Machine-learning estimates for materials that may not exist (not calculations).

With ML-r²SCAN+rVV10, we obtain for a neutral missing Sb atom in ScSbSe$_3$ (Pnma) (Sb-rich) a defect formation energy of 2.49 eV.

With ML-r²SCAN+D4, we obtain for a neutral missing S atom in MgCa$_2$S$_3$ (Pnma) (S-rich) a defect formation energy of 4.81 eV.

Calculations on a neutral missing Tb atom in YTb$_3$O$_6$ (R$\bar{3}$) (Tb-rich) with ML-DFT (r2SCAN) yield a defect formation energy of 14.05 eV.

Calculations on a neutral C vacancy in Ti2ZnC (P63/mmc) (C-rich) with ML-DFT (r2SCAN) yield a defect formation energy of 3.27 eV.